Output of a DFT surrogate for possibly hypothetical materials

When the trigonal Te(10-10)/orthorhombic BaCu2S2(001) interface is calculated with ML-r2SCAN+rVV10 with HSE06 band edges, the valence band discontinuity ΔE_v (positive if higher in Te) is 0.4 eV. When the trigonal Te(10-10)/cubic SiGe(110) interface is calculated with ML-r2SCAN+rVV10 with HSE06 band edges, the valence band discontinuity ΔE_v (positive if higher in Te) is 0.2 eV. We ran ML-r2SCAN+rVV10 with HSE06 band edges on Fm-3m SrF2(111) on P-4m2 CdZnTe2(100) [zincblende (110)] and found that its valence band discontinuity ΔE_v (positive if higher in SrF2) is -4.8 eV. We ran ML-r2SCAN+rVV10 with HSE06 band edges on C2/m As2Te3(001) on Amm2 KNbO3(100) and found that its valence band discontinuity ΔE_v (positive if higher in As2Te3) is 2.4 eV. When the cubic InP(110)/tetragonal InGaP2(100) [zincblende (110)] interface is calculated with ML-r2SCAN+rVV10 with HSE06 band edges, the valence band discontinuity ΔE_v (positive if higher in InP) is -0.1 eV. When R-3c Cr2O3(01-12) on Pnnm FeAs2(010) is calculated with ML-r2SCAN+rVV10 with HSE06 band edges, the valence band discontinuity ΔE_v (positive if higher in Cr2O3) is -1.5 eV. When the cubic Si(100)/tetragonal BaAu2O4(100) interface is calculated with ML-r2SCAN+rVV10 with HSE06 band edges, the valence band discontinuity ΔE_v (positive if higher in Si) is 1.6 eV. When the tetragonal Ga2AsP(100) [zincblende (110)]/cubic InP(110) interface is calculated with ML-r2SCAN+rVV10 with HSE06 band edges, the valence band discontinuity ΔE_v (positive if higher in Ga2AsP) is 0.3 eV. We ran ML-r2SCAN+rVV10 with HSE06 band edges on the rhombohedral ZnGeO3(0001)/orthorhombic Ba2ZnAs2(010) interface and found that its valence band discontinuity ΔE_v (positive if higher in ZnGeO3) is -3.8 eV. When the cubic Mg2Ge(110)/orthorhombic PbZrO3(001) interface is calculated with ML-r2SCAN+rVV10 with HSE06 band edges, the valence band discontinuity ΔE_v (positive if higher in Mg2Ge) is 3.4 eV. When the cubic NaF(100)/orthorhombic MgB7(011) interface is calculated with ML-r2SCAN+rVV10 with HSE06 band edges, the valence band discontinuity ΔE_v (positive if higher in NaF) is -4.4 eV. We ran ML-r2SCAN+rVV10 with HSE06 band edges on the cubic Cu3VS4(110)/tetragonal TeO2(101) interface and found that its valence band discontinuity ΔE_v (positive if higher in Cu3VS4) is 2.1 eV. When the hexagonal MnTe(10-12)/tetragonal AcOBr(001) interface is calculated with ML-r2SCAN+rVV10 with HSE06 band edges, the valence band discontinuity ΔE_v (positive if higher in MnTe) is 3.0 eV. We ran ML-r2SCAN+rVV10 with HSE06 band edges on the orthorhombic RbO(011)/PtV2(100) (Pa-3) interface and found that its valence band discontinuity ΔE_v (positive if higher in RbO) is 0.1 eV. When the tetragonal La2O2Te(102)/hexagonal Si3N4(10-10) interface is calculated with ML-r2SCAN+rVV10 with HSE06 band edges, the valence band discontinuity ΔE_v (positive if higher in La2O2Te) is 1.5 eV. We ran ML-r2SCAN+rVV10 with HSE06 band edges on Fm-3m SrS(100) on Pnma Ca2GeO4(100), fit 2 and found that its valence band discontinuity ΔE_v (positive if higher in SrS) is 1.9 eV.